A fitted model's guesses for materials that may not exist.

AuGa3SbAsS2 [Pmc21, No. 26] was studied in ML-HSE06, where its predicted direct gap E_g^dir equals 0.68 eV.

Within ML-r²SCAN, Pt9Ga3B4 [P-62c, No. 190] is found to have a D(E_F) of 0.238 per eV per atom.

Sc9Mo15Ir2 [P21212, No. 18] was studied in ML-r²SCAN, where its elastic modulus (E) equals 166 GPa.

Sc2Ti3P12O39 [R-3c, No. 167] was studied in ML-r²SCAN+U, where its predicted bandgap volume deformation potential α_V equals -3.74 eV.

Na2MnGeI6 [R3, No. 146] was studied in ML-r²SCAN+U+rVV10, where its in-plane electron effective mass m*_ab equals 1.19 m_0.

Within ML-r²SCAN, fergusonite terbium niobate (at T = 300 K) is found to have a wavenumber below which vibrational modes carry 90% of the heat current of 299 1/cm.

Zr2Pd7Al12 [P42/mmc, No. 131] was studied in ML-r²SCAN, where its resistivity–mean free path product (ρλ) equals 22.5 ×10⁻¹⁶ Ω m².

Within ML-r²SCAN+rVV10, Bi4Se3S3 [R3m] is found to have a F_vib(600 K) of -211 meV atom⁻¹.